Predictions of a model fitted to DFT

With ML-r2SCAN+rVV10 with HSE06 band edges, we obtain for I41/amd WB(001) on P63mc AlN(0001)A (remark: this method failed a lab check) an n-type Schottky barrier height of 2.83 eV.